Wherever a method is named below, the value is a machine-learned estimate of what it would give, not a calculation or measurement. Some random noise has been added.

For reference, the ML-predicted HSE06 hybrid DFT binding energy (neutral pair from neutral constituents, energy cost of separating the pair) for substitutional palladium on the silicon site adjacent to a hafnium interstitial defect in zinc-blende Si$_{0.5}$Ge$_{0.5}$ (ordered mixed crystal) is 2.48 eV.
For the complex formed by a Be substitutional on Ge and an In substitutional on Ge in zinc-blende Si0.5Ge0.5 (F-43m, atomically ordered alloy), the binding energy Eb (> 0 is attractive) for neutral pair from neutral constituents expected from ML-predicted HSE06 hybrid DFT is about 0.78 eV.
We consider barium on the silicon site paired with a sodium interstitial defect in zinc-blende SiGe (ordered alloy), for which the ML-predicted HSE06 hybrid DFT binding energy Eb (positive if bound) for neutral pair from neutral constituents is 2.27 eV.
With ML-predicted HSE06 hybrid DFT, the Eb (neutral pair from neutral constituents, isolated defects minus complex) for Mo_Zr–Nb_Zr in monoclinic ZrO2 (P21/c, No. 14) is 3.39 eV.
We report the ML-predicted r2SCAN meta-GGA minimum segregation energy (interface minus semiconductor interior, at the most favourable site) for one O atom in an interstitial position at the boundary between Si (001) and a film of amorphous Ba0.8La0.2O1.1 (remark: an idealized interface; a learned potential made the glass) as -0.9 eV.
Evaluating the binding energy (positive if they attract) (between neutral defects) for Pd on Ge's site next to Zr on Ge's site in zinc-blende SiGe (F-43m, an ordered alloy) with ML-predicted HSE06 hybrid DFT gives 0.75 eV.
The ML-predicted r2SCAN meta-GGA best-site segregation energy for an extra Ta atom between lattice sites at the SiGe (110) face beneath a layer of HfSi (remark: an idealized interface) is -3.9 eV.
For the Nb interstitial added to a cluster of three Mg substituted next to a vacancy in Si-I, the sequential binding energy (energy with which the preformed neutral cluster holds one further neutral interstitial) expected from ML-predicted HSE06 hybrid DFT is 1.9 eV.
